Neural-network predictions for known or invented materials (not calculations):

The (0001) surface of TlCuSb [P63/mmc] was studied in ML-r2SCAN+rVV10, where its vacuum work function equals 3.43 eV.